Approximate values: calculated results with some random noise added.

For the lowest obtained energy ΔE_min at 5.68 Å defect spacing and charge 0, measured from the closest-pair configuration of the B–P complex (B(Ge)–P(Ge)) in diamond-cubic germanium, approximate DFT-r2SCAN yields about -0.01 eV.
Modelling N incorporated on the O sublattice (N(O)) in rutile germanium dioxide (remark: N_O(+5) can rearrange into a lower defect; N_O(+5) may not be converged; the host may rearrange around N_O(+4); the host may rearrange around N_O(+5)) with approximate PBE0, one finds that the (5+/4+) level relative to the valence band maximum is 0.9 eV.
Applied to B for Si in plane 4 (site 3, with 4 Si as neighbours) at a contact of amorphous Ti0.50Si0.50 on Si, sample 6, approximate r2SCAN (Ansatz, on VASP's structure) gives the change in n-type Schottky barrier height as 0.57 eV.
At the approximate DFT-r2SCAN level, the energy of the highest saddle point for an impurity jump for diffusion of Ga-site In via Ga vacancies in hexagonal GaN (gallium nitride) (P63mc, No. 186, wurtzite, 3- charge state) is 1.26 eV.
The short answer is that the approximate DFT-r2SCAN E_seg (relative to bulk Si0.75Ge0.25) for the copper interstitial defect at the interface formed by Si0.75Ge0.25 on the (110) face of silicon (0.6·10¹⁴ at./cm²) (remark: the alloy is an ordered stand-in) is -0.09 eV.
Going by approximate DFT-r2SCAN, the partition energy ΔE_part (in Ge relative to in Si) for Se in place of Ge or Si at the interface of Ge on Si(111) (1.95×10¹⁴ per cm²) should be 0.29 eV.
The approximate HSE06 + spin-orbit coupling number for the change in n-type Schottky barrier height of Al for Ge in the film (site 6, with 7 Ti and 2 Si as neighbours) at a contact of amorphous Ti0.62(Si,Ge)0.38 on Si0.5Ge0.5, sample 4 is 0.0 eV.
The approximate DFT-r2SCAN functional places the E_seg per defect for a Σ13(510) grain boundary in Cu with a vacancy at the loose site and substitutional S at the tight site at about -0.32 eV.
Note on Se on Si's site next to interstitial O in diamond cubic Si (Fd-3m): association energy (neutral defects, positive means attraction) with approximate DFT-HSE06 is -0.6 eV.
Approximate r2SCAN+rVV10 with HSE06 band edges predicts the ΔEv (PbFI relative to HfS2) for 1L-HfS2/1L-PbFI (remark: this method failed a lab check: barrier for holes) to be about 0.41 eV.
For the Ge/Si(001) heterostructure with an interfacial Ge or Si atom replaced by C (1.69·10¹⁴ at./cm²), we find the approximate DFT-r2SCAN E_rel (substitutional, Si atomic layer 3, main interface site = 0) to be about 0.0 eV.
With the approximate DFT-r2SCAN functional, the energy on the Ga site in the eighth atomic layer of GaAs relative to the main interface site for Al- or Ga-site Sc at the Al0.5Ga0.5As-on-GaAs(001) interface (1.56·10¹⁴ at./cm²) works out to about 0.2 eV.
Approximate DFT-HSE06 puts the shift in band alignment of Al0.5Ga0.5As with respect to GaAs for Al- or Ga-site Sc at the Al0.5Ga0.5As-on-GaAs(001) interface (1.56·10¹⁴ at./cm²) at about 0.03 eV.
The approximate r2SCAN+rVV10 W_sep for ScAl3N4(010) [Cm] [wurtzite (11-20)] grown on BiO2(100) [C2/c] is 1.8 J/m².
